ML estimates for materials that may not exist (not calculations).

Rb3(SO4)F (No. 140) by ML-DFT (r2SCAN) → electron mass (along c) 0.48 m_e
ScBiTe3 (No. 62) by ML-DFT (r2SCAN) → cohesive energy 3.43 eV/atom
Ca3Pr6Si2Ge4 (P4/m) by ML-DFT (r2SCAN) → transverse sound speed 2.65 km/s
Sr3MgSe4 (No. 31) by ML-r²SCAN and r²SCAN+rVV10 → highest polar longitudinal frequency 303 cm-1
Os (0001) on top of rhombohedral trifluoride-type AlF3 (01−12) by ML-r²SCAN+rVV10 → spacing 2.28 Å
O2H8BrN (No. 15) by ML-DFT (r2SCAN) → r2SCAN gap without the coupling 5.28 eV
CuAgAuGa2 (No. 12) by ML-DFT (r2SCAN) → highest plasma frequency 6.72 eV
Ba15Y3Zn2Pd10 (No. 119) by ML-DFT (r2SCAN) → interband ε2 (0.75 eV) 32.6
Ba2Bi (I4/mmm) by ML-r²SCAN+rVV10 → longitudinal sound speed 2.73 km/s
Ti7Mn3Nb21Al14C16 (No. 157) by ML-DFT (r2SCAN) → sunlight absorbed by an opaque piece 46.0 %
C4N2Se2BrCl (No. 62) by ML-r²SCAN+rVV10 shifted to the HSE06 gap → refractive index at long wavelengths 2.22
Co3Cu15Ru2 (P2/c) by ML-DFT (r2SCAN) → mean sound speed 2.93 km/s
Li4PrMo2RhO12 (No. 148) by ML-DFT (r2SCAN) → zero point energy 68.2 meV/atom
MgAlCrCdGa2Te8 (No. 15) by ML-r²SCAN+rVV10 shifted to the HSE06 gap → efficiency of an ideal solar cell 0.5 μm thick by direct absorption 24.1 %
Rb4CdAs2 (R-3m) by ML-hybrid DFT (HSE06) → estimated band gap with spin-orbit coupling 1.02 eV
IrAu2Se4 (No. 8) by ML-DFT (r2SCAN) → Poisson ratio 0.323